Estimated by a model fitted to DFT

Crystal, Functional, Remark, Work of separation [J/m²]
Pnma Ni2Ge(001) on I4/mmm TiAl3(001), ML-estimated r2SCAN+rVV10, -, 4.3
orthorhombic Mo₂C (111)/rhombohedral Ga₂O₃ (011̄2) interface, ML-estimated r2SCAN+rVV10, this method failed a lab check: work of separation, 2.2